Properties predicted by machine learning for real and hypothetical materials (not first-principles results).

Q: What does ML-HSE06 give for MgNi2Bi2P2O13 (space group P312)?
A: The optical anisotropy Δn is 0.114.

Task: estimate the ML-r2SCAN+rVV10 and r2SCAN result for Dy1 K1 S1 Se1 (space group P1).
Answer: average LO phonon energy 30.0 meV

Q: What does ML-r2SCAN give for Ca2Y2Fe2Au3 (space group P3m1)?
A: The density of states at the Fermi energy is 0.65 per eV per atom.

Task: estimate the ML-r2SCAN+rVV10 result for Au1 Cl2 I2 Rb1 (space group C2/c).
Answer: CB1–CB2 separation 0.09 eV

Task: estimate the ML-r2SCAN result for Cu3 Ga1 Y2 (space group Cmmm).
Answer: ε_1 at 633 nm -6.0

Task: estimate the ML-r2SCAN result for Bi1 Pd4 Sc1 (space group F-43m).
Answer: heat of formation with spin-orbit effects included -0.44 eV per atom

Q: What does ML-r2SCAN give for C3 Mn1 N6 W1 (space group Pnnm)?
A: The cohesion energy is 5.73 eV per atom.

Q: What does ML-r2SCAN+rVV10 with HSE06 band edges give for Ag(100) on top of ZrGeO4(001) (remark: this method failed a lab check)?
A: The p-type Schottky barrier height is 4.79 eV.

Task: estimate the ML-r2SCAN+rVV10 result for Au2 S4 Si1 Zn1 (space group P-42c).
Answer: conduction-band density-of-states effective mass 0.34 m₀

Task: estimate the ML-r2SCAN+rVV10 result for P-6m2 WC(11-20) on F-43m InP(100).
Answer: interfacial dipole energy -0.42 eV

Q: What does ML-r2SCAN give for Ag4 Bi1 S8 Sc2 Y1 (space group Pnma)?
A: The Debye temp. is 250 K.

Task: estimate the ML-r2SCAN result for Mg4 Na4 Pb3 (space group Immm).
Answer: ω_p,min 0.93 eV

Q: What does ML-r2SCAN give for As2 K1 P1 Si3 (space group Pbam)?
A: The ZPE is 44.3 meV/atom.

Task: estimate the ML-r2SCAN result for Ba4TiIrO8 (space group Cmmm).
Answer: Pugh ratio (K/G) 2.21

Q: What does ML-r2SCAN give for Cr3 Ga2 Mn3 (space group Pm)?
A: The magnon band width is 448 meV.

Task: estimate the ML-r2SCAN result for Ag2 In1 La2 Pd2 Zr4 (space group P4/nmm).
Answer: ε_1 at 633 nm -2.4